Calculated results with some random noise added

formula & space group & system & theory & remark & result \\
\hline
TiSi2 & - & substitutional P on the Si sublattice diffusing with a Si vacancy, C54 & approximate r2SCAN & - & activation energy for migration (along [1 0 0]) 1.08 eV \\
Al2O3 & - & C(O) diffusing via V(O), q = -2, corundum & approximate HSE06 & At the highest saddle the closed shell isn't the lowest electronic state & hopping barrier for long-range diffusion (in all three dimensions) 5.1 eV \\
tetragonal SrTiO3 & - & interstitial S atoms with charge +2 & approximate r2SCAN & - & kinetic barrier to long-range diffusion (in all three dimensions) 1.36 eV \\
rutile GeO2 & - & -4 state of the Ti_Ge-V_Ge pair & approximate r2SCAN & - & migration energy (along [0 0 1]) 3.53 eV \\
HfO2 & P21/c & Ta migration by the interstitial mechanism, monoclinic, charge +5 & approximate HSE06 & - & activation energy for migration (along [1 0 1]) 2.5 eV \\
rock-salt TaC & - & Ta-site Au with an adjacent Ta vacancy & approximate r2SCAN & - & energy barrier for diffusion (excluding formation) (in all three dimensions) 3.96 eV \\
CaF2 & Fm-3m & Mo migration by the interstitial mechanism, fluorite-type, charge +2 & approximate HSE06 & r2SCAN's barrier changed by -0.50 eV from the smaller supercell to the larger, so it may not be converged in the cell's size; The program warned of excitonic_instability at the lowest form or on the highest hop, so an electronic state may not be the lowest; At the highest saddle the closed shell isn't the lowest electronic state; If the spin changes on the way, to 2 unpaired electrons, the barrier in r2SCAN in the smaller cell could be as low as 3.77 eV; If the spin changes on the way, to 4 unpaired electrons, the barrier in r2SCAN could be as low as 2.74 eV; If the spin changes on the way, to 4 unpaired electrons, the barrier in HSE06 could be as low as 2.74 eV & migration barrier (in all three dimensions) 4.29 eV \\
SiC & - & +2 state of the N_C–V_C complex, 4H, unpaired electrons: 1 & approximate r2SCAN & - & migration enthalpy (within the (0 0 1) plane) 4.58 eV \\
bulk 2H-MoS2 & - & mobile interstitial Ru in the 0 charge state & approximate HSE06 & At the highest saddle the closed shell isn't the lowest electronic state; If the spin changes on the way, to 2 unpaired electrons, the barrier in r2SCAN could be as low as 0.87 eV; If the spin changes on the way, to 2 unpaired electrons, the barrier in HSE06 could be as low as 0.78 eV & migration barrier (within the (0 0 1) plane) 1.37 eV \\
GaSb & F-43m & Pt_i [0], zinc-blende & approximate r2SCAN & - & energy barrier for diffusion (excluding formation) (in all three dimensions) 0.77 eV \\
bixbyite Y2O3 & - & F_i in charge state -1 & approximate HSE06 & - & migration barrier (in all three dimensions) 1.47 eV \\
ZnS & F-43m & Ga_int, q = +3, zinc-blende & approximate HSE06 & - & diffusion barrier (in all three dimensions) 2.02 eV \\